Estimates, from a fitted model

For each compound: ML-estimated thermal conductivity [W/(m K)]; ML-estimated highest optical phonon frequency [cm⁻¹]; ML-estimated formation enthalpy [eV per atom]
Mg0.92Cu1.94H0.06O4 (space group Fd-3m, #227): 7.3 760 -1.26
silver hydride: 3.47 1050 0.19
chromium diarsenide: 6.4 319 -0.22
Ba3Cu8Se6: 0.67 204 -0.87
NaAgSe: 0.78 181 -0.68
TiCoP (space group F-43m): 14.1 410 -1.09
Cu3NbS3.91Se0.09: 3.77 432 -0.71
O12Sc5Sm3: 3.43 689 -3.91